About these data: all values are estimated by a machine-learned model of the named method and are neither calculated nor measured. Some random noise has been added.

ML-r2SCAN meta-GGA | S on a host lattice site sitting between the pentavanadium trisilicide film and the germanium(001) surface (remark: an idealized interface) | solute segregation energy (energy with the dopant at its preferred interface site less that with it in the semiconductor) | about -3.22 eV
Next is cadmium(0001)/polar orthorhombic hafnia-structured hafnium oxide (110) with Si at a coverage of 0.45 ML between film and substrate (remark: not checked against measurements), where ML-r2SCAN meta-GGA puts the interfacial work of separation (both surfaces relaxed, impurity retained by the one that binds it more strongly) at 0.56 J/m^2.
ML-r2SCAN meta-GGA relaxed work of separation (cost per unit area of detaching the film, with the impurity on the more favourable face) for the gold(111)/barium tungstate (001) junction incorporating 1.2e15 atoms/cm² of F (remark: not checked against measurements): about 0.4 J/m^2.
Evaluating the work of separation (relaxed, with the impurity staying on whichever surface gives the lower energy) for a film of copper(111) on aluminum fluoride (01-12) with an amount of H equivalent to 1/2 ML at the interface (remark: not checked against measurements) with ML-r2SCAN meta-GGA gives 0.47 J/m^2.
At the ML-HSE06 hybrid DFT level, the binding energy (positive if they attract) (between neutral defects) for a tellurium–palladium defect pair (Te(O)–Pd(Ge)) in rutile germanium oxide (P4_2/mnm) is about 1.8 eV.
Going by ML-r2SCAN meta-GGA, the film-substrate work of separation (including relaxation, with the impurity remaining on the surface where it is more stable) for an interface holding F impurities at 1.4e15 cm⁻² between silver(001) and ditungsten carbide (111) (remark: not checked against measurements) should be 0.93 J/m^2.
For a V_O-Zn_i pair in cuprite Cu2O, the binding energy (neutral defects, positive if bound) at the ML-HSE06 hybrid DFT level of theory is 1.86 eV.
With ML-HSE06 hybrid DFT, the association energy (neutral defects, isolated defects minus complex) for a pair made of a W dopant on a B site and a Zr dopant on a B site in BN (F-43m) is 0.1 eV.
The entry for an overlayer of rhodium(111) on lithium phosphate (110) with H at a coverage of 0.17 ML at the buried interface (remark: not checked against measurements) records the ML-r2SCAN meta-GGA relaxed separation energy per unit area as about 0.38 J/m^2.
Estimated separation energy per unit area (after relaxation, impurity kept on the side that minimizes the energy) for titanium nitride (001)/niobium monoboride (010) with O at 4.8 atoms per nm² between film and substrate (remark: this method has passed no lab check, and failed one on pairs that react) (ML-r²SCAN+rVV10): 1.5 J/m^2.
